Machine-learning estimates, not calculations

NdSe(100) deposited on Y5Si3(10-10); estimated r2SCAN+rVV10; work of separation (WoS) 1.55 J m-2
AlInAs2(100) [zincblende (110)] deposited on t-HfO2(100); estimated r2SCAN+rVV10; work of separation (WoS) 1.09 J m-2
Ag2SiO3(001) deposited on BP(100); estimated r2SCAN+rVV10; work of separation (WoS) 2.22 J m-2
Ac(111) deposited on PtSn2(111); estimated r2SCAN+rVV10; work of separation (WoS) 1.93 J m-2
Hf2Te(001) deposited on Mn2Au(001); estimated r2SCAN+rVV10; work of separation (WoS) 1.92 J m-2
Pd(111) deposited on TiSb2(110); estimated r2SCAN+rVV10; work of separation (WoS) 3.57 J m-2
MgO(100) deposited on CsICl2(11-20); estimated r2SCAN+rVV10; work of separation (WoS) 0.31 J m-2
Pm-3m RuAl(100) on P63/mmc Cr2AlC(10-10); estimated r2SCAN+rVV10; work of separation (WoS) 3.64 J m-2
TmTl(111) deposited on NdMg2(111); estimated r2SCAN+rVV10; work of separation (WoS) 1.92 J m-2
hexagonal La(0001) deposited on Hf(10-11); estimated r2SCAN+rVV10; work of separation (WoS) 2.5 J m-2
TiAl3(001) deposited on InP(100); estimated r2SCAN+rVV10 (remark: this method failed a lab check: work of separation); work of separation (WoS) 2.81 J m-2
IrGe4(10-11) deposited on orthorhombic perovskite BaTiO3(010); estimated r2SCAN+rVV10 (remark: this method failed a lab check: work of separation); work of separation (WoS) 0.81 J m-2
CdZnTe2(100) [zincblende (110)] deposited on NaCl(110); estimated r2SCAN+rVV10; work of separation (WoS) 0.23 J m-2
ThGe(100) deposited on Y2Si2O7(110); estimated r2SCAN+rVV10 (remark: this method failed a lab check: work of separation); work of separation (WoS) 0.93 J m-2
ErMg(111) deposited on hexagonal C(0001); estimated r2SCAN+rVV10; work of separation (WoS) 1.22 J m-2
V(110) deposited on Mo3Ga(110); estimated r2SCAN+rVV10; work of separation (WoS) 5.39 J m-2